Estimated by a model fitted to DFT

With surrogate r2SCAN+rVV10, we obtain for I4/mmm Rb2CaH4(001) on Fm-3m RbF(100) a work of separation of 0.16 J/m^2.
With surrogate r2SCAN+rVV10, we obtain for Ta2AlC (0001) with a nickel antimonide (10-10) overlayer a work of separation of 3.14 J/m^2.
With surrogate r2SCAN+rVV10, we obtain for silver subfluoride (01-11) with a niobium phosphide (103) overlayer a work of separation of 1.51 J/m^2.
With surrogate r2SCAN+rVV10, we obtain for lithium tantalate (11-20) with a hexagonal niobium nitride (10-10) overlayer (remark: this method failed a lab check: work of separation) a work of separation of 1.91 J/m^2.
With surrogate r2SCAN+rVV10, we obtain for P6/mmm LaCu2(10-11) on I41/amd TaBO4(110) (remark: this method failed a lab check: work of separation) a work of separation of 1.23 J/m^2.
With surrogate r2SCAN+rVV10, we obtain for I-42d CuBS2(110) on R-3c ZnCO3(10-14) a work of separation of 0.64 J/m^2.
With surrogate r2SCAN+rVV10, we obtain for the CuZn (110)/lanthanum oxyorthosilicate (100) (X1 oxyorthosilicate structure) interface (remark: this method failed a lab check: a work of adhesion's change between two substrates) a work of separation of 0.84 J/m^2.
Calculations on Fd-3m PrMg2(100) on Pm-3m NbO(100) with surrogate r2SCAN+rVV10 yield a work of separation of 2.7 J/m^2.
With surrogate r2SCAN+rVV10, we obtain for SrN6 (001) with a monoclinic gallium oxide (100) overlayer a work of separation of 0.51 J/m^2.
Calculations on LuRh2 (110) with a Hf5Te4 (110) overlayer with surrogate r2SCAN+rVV10 yield a work of separation of 2.32 J/m^2.
Calculations on TiIr3 (111) with a NdHg (111) overlayer with surrogate r2SCAN+rVV10 yield a work of separation of 3.32 J/m^2.
Calculations on lanthanum monoselenide (100) with a molybdenum diboride (10-11) overlayer with surrogate r2SCAN+rVV10 yield a work of separation of 2.27 J/m^2.
With surrogate r2SCAN+rVV10, we obtain for Pnma IrGe(001) on C2/c BiVO4(010) (remark: this method failed a lab check: work of separation) a work of separation of 1.17 J/m^2.
With surrogate r2SCAN+rVV10, we obtain for Ccce AuSn4(010) on P4/mmm SrNb4O6(001) a work of separation of 0.97 J/m^2.
Calculations on the rhenium (0001)/S-terminated Ti2SC (0001) (211 MAX structure) interface with surrogate r2SCAN+rVV10 (remark: this method has passed no lab check, and failed one on pairs that react) yield a work of separation of 2.73 J/m^2.
With surrogate r2SCAN+rVV10, we obtain for the Cu3Au (111)/titanium dioxide (100) (rutile structure) interface (remark: this method failed a lab check: a work of adhesion's change between two substrates) a work of separation of 0.76 J/m^2.
Calculations on Ti3InN (100) with a tantalum tetratelluride (100) overlayer with surrogate r2SCAN+rVV10 yield a work of separation of 2.15 J/m^2.
Calculations on RbYS2 (0001) with a dicobalt boride (101) overlayer with surrogate r2SCAN+rVV10 (remark: this method failed a lab check: work of separation) yield a work of separation of 0.34 J/m^2.
Calculations on R-3m Sr2NI(10-14) on P63/mmc BaAgP(0001) with surrogate r2SCAN+rVV10 yield a work of separation of 0.48 J/m^2.
Calculations on Pnma Ru2Si(001) on Fm-3m LiF(100) with surrogate r2SCAN+rVV10 (remark: this method failed a lab check: work of separation) yield a work of separation of 0.3 J/m^2.
Calculations on lithium selenide (110) with a lithium triborate (100) overlayer with surrogate r2SCAN+rVV10 yield a work of separation of 0.66 J/m^2.
Calculations on Nb2Se (100) with a molybdenum diboride (01-12) overlayer with surrogate r2SCAN+rVV10 yield a work of separation of 2.76 J/m^2.
Calculations on P4/mmm CuAu(101) on Pn-3m SiC2N4(100) with surrogate r2SCAN+rVV10 (remark: this method failed a lab check: work of separation) yield a work of separation of 0.91 J/m^2.
With surrogate r2SCAN+rVV10, we obtain for Cmcm La3TaO7(110) on R-3m CuRhO2(10-14) a work of separation of 1.73 J/m^2.
With surrogate r2SCAN+rVV10, we obtain for tetragonal barium titanate (100) with an aluminum arsenide (111)B overlayer a work of separation of 1.87 J/m^2.
Calculations on lithium iodide (100) with a hexagonal cadmium selenide (10-10) overlayer with surrogate r2SCAN+rVV10 yield a work of separation of 0.32 J/m^2.
With surrogate r2SCAN+rVV10, we obtain for Pmc21 ScAlN2(110) [wurtzite (10-10)] on P4/nmm SrHCl(001) a work of separation of 0.45 J/m^2.
Calculations on tungsten diselenide (0001) with a niobium (110) overlayer with surrogate r2SCAN+rVV10 (remark: this method failed a lab check: work of separation) yield a work of separation of 1.3 J/m^2.
With surrogate r2SCAN+rVV10, we obtain for the cerium (001)/N-terminated ditantalum nitride (11−21) (ε-Fe2N structure) interface (remark: this method has passed no lab check, and failed one on pairs that react) a work of separation of 2.88 J/m^2.
With surrogate r2SCAN+rVV10, we obtain for silicon (111) with a cubic gallium nitride (111)A overlayer a work of separation of 3.4 J/m^2.
With surrogate r2SCAN+rVV10, we obtain for beryllium sulfide (111)A with a ruthenium (0001) overlayer (remark: this method failed a lab check: work of separation) a work of separation of 1.67 J/m^2.
With surrogate r2SCAN+rVV10, we obtain for LaAsTe (101) with a Co2Al9 (001) overlayer (remark: this method failed a lab check: work of separation) a work of separation of 0.99 J/m^2.